Estimated by a model fitted to DFT

zinc-blende ZnSe in F-43m, F-on-Se substitution and the F_i defect on neighbouring sites
functional: estimated HSE06
binding energy (positive if they attract) (F_Se(+1) + F_i(-1) → F_Se–F_i(0)): 1.26 eV

wurtzite GaN, yttrium on the gallium site beside carbon substituting for gallium
functional: ML-estimated HSE06
binding energy of the +1 complex: 0.6 eV